| formula | symmetry | theory | remark | estimated band gap [eV] |
|---|---|---|---|---|
| LaY3Tl3PSe3S6 | C2221, #20 | ML-HSE | - | 1.55 |
| LiAlB4C4 | P63mc | ML-HSE | - | 1.55 |
| Nd2AlTiO5N | P21/m, #11 | ML-HSE | 4f levels left out | 3.29 |
| MgSi2HgB3P7 | P21 | ML-HSE06+D3 | - | 1.67 |
| CuCa2AsSe2 | I-4m2 | ML-HSE06+D3 | - | 0.18 |
| VN2F4 | P2/m, #10 | ML-HSE | - | 4.06 |
| CaY2Si3O10 | P-1, #2 | ML-GW (G0W0@r2SCAN) | - | 8.10 |
| Ag3Y3SiSe8 | P-4, #81 | ML-HSE | - | 1.96 |